Be1 Cs1 F11 Te2 (space group No. 97) by ML-r2SCAN+rVV10 -> compression modulus 22.1 GPa